Learned estimates of DFT results.

formula, symmetry, case, theory, remark, E_form at the VBM (q = +1) [eV]
ordered ZnTe0.75Se0.25, #215, "F replacing Te (F_Te), in the growth limit that most favours this defect", ML-r2SCAN+rVV10 with HSE06 band edges, further charges may be stable, 0.61
Cd3BeSe4, #215, "In replacing Be (In_Be), in the growth limit that most favours this defect", ML-r2SCAN+rVV10 with HSE06 band edges, further charges may be stable, -1.51
Y3Ni2Al3O12, R-3, "Mg on Y's site, in the growth that favours it most", ML-r2SCAN with HSE06 band edges, further charges may be stable, 1.85
magnesium silicon arsenide, #122, "Al replacing Mg (Al_Mg), in the growth limit that most favours this defect", ML-r2SCAN with HSE06 band edges, further charges may be stable, -0.45
Ag2P3, #12, "H interstitial (H_i), in the growth limit that most favours this defect", ML-r2SCAN with HSE06 band edges, further charges may be stable, 0.69
CdAl3Sb5, #88, "Sb self-interstitial (Sb_i), in the growth limit that most favours this defect", ML-r2SCAN+rVV10 with HSE06 band edges, further charges may be stable, 1.49
SrCa2O3, P-3m1, "Ca vacancy, in the growth that favours it most", ML-r2SCAN with HSE06 band edges, further charges may be stable, 3.62
titania, #1, "missing Ti atom (v_Ti), in the growth limit that most favours this defect", ML-r2SCAN with HSE06 band edges, further charges may be stable, 4.27
Cd3Se2Te, #9, "N replacing Te (N_Te), in the growth limit that most favours this defect", ML-r2SCAN+rVV10 with HSE06 band edges, further charges may be stable, 4.21
Li4SrP2, #166, "La replacing Li (La_Li), in the growth limit that most favours this defect", ML-r2SCAN with HSE06 band edges, further charges may be stable, 0.86
Ba3Sn2, #96, "N replacing Sn (N_Sn), in the growth limit that most favours this defect", ML-r2SCAN with HSE06 band edges, further charges may be stable, 1.96
La3YZr4O14, #166, "H interstitial (H_i), in the growth limit that most favours this defect", ML-r2SCAN with HSE06 band edges, further charges may be stable, -1.90
IrSbSe, #198, "H interstitial (H_i), in the growth limit that most favours this defect", ML-r2SCAN with HSE06 band edges, further charges may be stable, 0.53
CaThS3, #62, "N replacing S (N_S), in the growth limit that most favours this defect", ML-r2SCAN with HSE06 band edges, further charges may be stable, 1.87
ZnPtF6, R-3, "Se on F's site, in the growth that favours it most", ML-r2SCAN with HSE06 band edges, further charges may be stable, 1.46
ordered Mg0.25Zn0.75S, #215, "F replacing S (F_S), in the growth limit that most favours this defect", ML-r2SCAN with HSE06 band edges, further charges may be stable, -0.51
RbGaS2, I-42d, "interstitial Rb, in the growth that favours it most", ML-r2SCAN+rVV10 with HSE06 band edges, further charges may be stable, -0.01
AgCd2GaSe4, #31, "antisite Ga on the Cd sublattice (Ga_Cd), in the growth limit that most favours this defect", ML-r2SCAN with HSE06 band edges, further charges may be stable, -0.69
ordered In0.75Al0.25P, #215, "Y replacing In (Y_In), in the growth limit that most favours this defect", ML-r2SCAN with HSE06 band edges, further charges may be stable, 2.12
Sr4ZrN4, P-1, "interstitial Cu, in the growth that favours it most", ML-r2SCAN with HSE06 band edges, further charges may be stable, 0.31
gallium sesquisulfide, #44, "N replacing S (N_S), in the growth limit that most favours this defect", ML-r2SCAN with HSE06 band edges, further charges may be stable, 2.11
RbZnAuS2, #67, "antisite S on the Au sublattice (S_Au), in the growth limit that most favours this defect", ML-r2SCAN+rVV10 with HSE06 band edges, further charges may be stable, 0.95
MgGe2O5, #2, "N replacing O (N_O), in the growth limit that most favours this defect", ML-r2SCAN with HSE06 band edges, further charges may be stable, 1.05
CuMg2GaSe4, #121, "F replacing Se (F_Se), in the growth limit that most favours this defect", ML-r2SCAN with HSE06 band edges, further charges may be stable, 0.60